About these data: all values are estimated by a machine-learned model of the named method and are neither calculated nor measured. Some random noise has been added.

[estimated HSE06] The sequential binding energy (energy with which the preformed neutral cluster holds one further neutral interstitial) for an extra Pt atom between lattice sites attached to a dopant-vacancy complex of composition SeV in germanium is 3.6 eV.
For the binding energy (energy released when two neutral defects form a neutral pair) for an interstitial Sc atom taken up by a vacancy on the In sublattice in zinc-blende InP, the estimated HSE06 value is about 4.2 eV.
The value we adopt for the estimated r2SCAN dopant segregation energy of P on the Si sublattice at the interface that SiGe(110) forms with Y3Si5 (AlB2 type with ordered vacancies) (remark: an idealized interface) is -1.8 eV.
Going by estimated HSE06, the pair binding strength (energy by which the neutral pair lies below its separate neutral constituents) for a substitutional N atom adjacent to substitutional Au in Si should be 1.9 eV.
Applied to a film of Ru(0001) on baddeleyite-type HfO2(001) with Mg at 12.6 atoms per nm² at the interface (remark: this method failed a lab check: a work of adhesion's change between two substrates), estimated r2SCAN+rVV10 gives the relaxed interfacial work of separation as 1.5 J/m2.
Estimated HSE06 | Zn occupying one Ti site next to O at an interstitial site in SrTiO3 (I4/mcm) (remark: all defects neutral) | defect-defect binding energy | 0.45 eV
Evaluating the binding energy (cost of moving the two defects far apart, all species neutral) for Ga2O3 containing an extra Cl atom between lattice sites and one H atom in an interstitial position as nearest neighbours with estimated HSE06 gives 2.5 eV.
What does estimated HSE06 give for the binding energy of bulk 2H-WSe2 with the Li-on-W substitution sitting right next to interstitial Zn (remark: all defects neutral)? 2.4 eV.
Modelling Ga at a site normally held by Si as a nearest neighbour of a single In atom replacing Ge in SiGe (F-43m) with estimated HSE06, one finds that the binding energy (energy released when two neutral defects form a neutral pair) is about 0.25 eV.
Estimated r2SCAN+rVV10 | In(101)/B-ended aluminium diboride-type MgB2(0001) with F at a coverage of 1.12 ML between film and substrate (remark: this method has passed no lab check, and failed one on pairs that react) | work of separation (relaxed, with the impurity staying on whichever surface gives the lower energy) | 0.83 J/m²
In the estimated r2SCAN description of an interstitial N atom at the junction of Sb (arsenic type) and SiGe(110) (remark: an idealized interface), the interface segregation energy (referenced to the dopant inside the semiconductor, negative if the best interface site attracts it) is -0.9 eV.
Property: segregation energy; system: one Zr atom in an interstitial position placed at the Er5Si3-on-SiGe(001) interface (remark: an idealized interface); estimated r2SCAN value: -2.7 eV.
Note that the estimated r2SCAN segregation energy (negative when the best interface site is more stable than a site inside the semiconductor) for Ga on a host lattice site located at the Si(001)/TiIr boundary (remark: an idealized interface) is about -1.1 eV.
The value we adopt for the estimated HSE06 pairwise binding energy of the nearest-neighbour pair of a single Zn interstitial and the La_Al substitutional defect in θ-Al2O3 (remark: all defects neutral) is 0.5 eV.
For a system consisting of the nearest-neighbour configuration of the Bi_C substitutional defect and a single Au interstitial in 3C-SiC, the estimated HSE06 defect binding energy (pair and separate parts all uncharged, positive means bound) is 1.52 eV.
